These calculated values have been blurred a little, so none is exact

## silicon, tellurium atom occupying a silicon site
approximate HSE06 results
E(+2/+1) − E_VBM: 1.08 eV

## rhombohedral LaAlO3, Mg atom occupying an Al site
approximate HSE06 results
transition level above valence band (+1/0): 0.04 eV

## alpha-quartz SiO2 (space group P3221), complex of substitutional S on the O site and the Si vacancy at nearest-neighbour separation
approximate HSE06 results
(0/-2) level measured from the valence band maximum: 5.02 eV

## theta-Al2O3 (space group C2/m), Hf substituting for Al with a vacancy on the Al sublattice as its nearest neighbour
approximate HSE06 results
-1/-2 level, VBM-referenced: 1.97 eV

## monoclinic ZrO2 (space group P21/c), Sc_Zr-Si_Zr complex
approximate HSE06 results
0/-1 charge-state transition energy above the VBM: 0.44 eV

## HfZrO4 (space group Pc), W-on-Hf substitution in the first coordination shell of a single O vacancy, an ordered alloy
approximate HSE06 results
thermodynamic 0/-2 level above the valence band: 4.46 eV

## monoclinic HfO2, complex of substitutional Y on the Hf site and one Lu atom in place of a host Hf atom at nearest-neighbour separation
approximate HSE06 results
remark: the host may rearrange around Lu_Hf–Y_Hf(+2); the host may rearrange around Lu_Hf–Y_Hf(+1)
energy of the +2/+1 transition above the valence band top: 0.91 eV

## wurtzite GaN, Li occupying one Ga site immediately neighbouring a single Sn atom replacing Ga
approximate HSE06 results
E(+1/0) − E_VBM: 0.27 eV

## bixbyite In2O3, nearest-neighbour pair of Ti substituting for In and Mg substituting for In
approximate HSE06 results
location of ε(+1/0) above the valence band edge: -0.3 eV

## hexagonal La2O3 (space group P-3m1), Zr_La substitutional defect in the first coordination shell of Ge occupying one La site
approximate HSE06 results
remark: the host may rearrange around Ge_La–Zr_La(+3)
+3/+2 charge-state transition energy above the VBM: 0.53 eV

## 4H-SiC, Cl_C-O_i complex
approximate HSE06 results
thermodynamic 0/-1 level above the valence band: 2.76 eV

## crystalline InGaZnO4, with Ga and Zn ordered in rows, nearest-neighbor pair of interstitial H and W replacing an In atom
approximate HSE06 results
E(+3/+2) − E_VBM: 2.47 eV